GeOPdS2 (#12) was studied in ML-r2SCAN+rVV10, where its shear modulus equals 17.1 GPa.

IrO2Pt9Si6 (#160) was studied in ML-r2SCAN, where its shear modulus equals 72 GPa.

Within ML-r2SCAN+rVV10, AgCsSb4Ti3 (#191) is found to have a shear modulus of 17.5 GPa.

CoCr2O8Sn (#11) was studied in ML-r2SCAN+U, where its shear modulus equals 87 GPa.

Within ML-r2SCAN, TaTi4Fe4Pt9 (C2/m) is found to have a shear modulus of 95 GPa.

Within ML-r2SCAN, Ag6Al7AsPd (#156) is found to have a shear modulus of 35.1 GPa.

Within ML-r2SCAN+rVV10, Mg3Zn9As8 (Ama2) is found to have a shear modulus of 33.7 GPa.

Cu2Pa3S32Ti16U3 (#164) was studied in ML-r2SCAN, where its shear modulus equals 44.8 GPa.

Within ML-r2SCAN+U, Mn2Ti3Se(PO4)6 (R3) is found to have a shear modulus of 49 GPa.

Within ML-r2SCAN, Ba5Pt2Sn (#140) is found to have a shear modulus of 11.5 GPa.

Ba12Ga3Ir3Tc (#128) was studied in ML-r2SCAN, where its shear modulus equals 10.7 GPa.

BaCs4O15Ta5 (#225) was studied in ML-r2SCAN, where its shear modulus equals 124 GPa.